Estimates, from a fitted model

Columns: ML-estimated optical dielectric constant; ML-estimated rigidity modulus [GPa]; ML-estimated volume per atom [Å³ per atom]; ML-estimated enthalpy of formation [eV atom⁻¹]
Cl₅P (P-1, No. 2) = 3.30 4.4 28 -0.75
Sm4Se3N2 = 6.6 35 24 -2.02
CsK3Sc3F13 = 2.08 21 16.3 -3.81
Lu₅MnGa₃CoO₁₅ = 4.37 76 11.2 -2.95
RbBaF₃ = 2.03 17 22 -3.64
LaBiO3 = 5.3 34 16.5 -2.50
Pb1.83Ca0.46Nb1.54O6.39 = 5.7 42 14.1 -2.36
LiH₂SeBr = 3.39 7.0 18.7 -0.76
Hf₀.₅Y₀.₅O₁.₉ = 4.02 100 12.9 -3.86
Na₃PO₄ = 2.28 29 12.4 -2.51
Sr₄Ca₂CrMoN₈ = 5.6 43 16.4 -1.05
K₀.₉₅Rb₀.₀₅CN = 2.14 5.8 23 -0.34
NaHCS₂ = 3.47 7.0 18.2 -0.36
Al₂CuBi₂O₇ = 4.30 46 12.9 -2.11
As2Mg = 8.7 20 24 -0.41
Al₀.₉₂In₀.₀₈N = 4.31 120 10.8 -1.50
ZnCuF4 = 2.32 35 11.4 -2.25
Cs₂AgAs = 6.2 7.1 36 -0.45
Tm₂CdO₄ = 3.78 55 14.3 -3.20
Ga₂Fe₂S₅ = 7.5 27 18.4 -0.77
PbO₀.₇Se₀.₃ = 9.4 18 23 -0.95
SbP = 23.7 28 24 -0.04
AgRuO₃ = 11.6 31 12.2 -0.78
Rb₃TaSnF₁₀ = 2.27 12 17.6 -3.10